A fitted model's guesses for materials that may not exist (not calculations)

| Formula | Space group | Theory | Ionization potential [eV] |
|---|---|---|---|
| (010)-oriented LaTiSbS6 surface | Pmc2_1 | ML-r2SCAN meta-GGA | 6.31 |